trigonal Ni2Mg2Ca4Ge3P9 [P-3m1] by ML-r²SCAN => crystal density 3.49 g cm⁻³
trigonal Pd2Mo6Cu8La [P-31m] by ML-r²SCAN => crystal density 9.5 g cm⁻³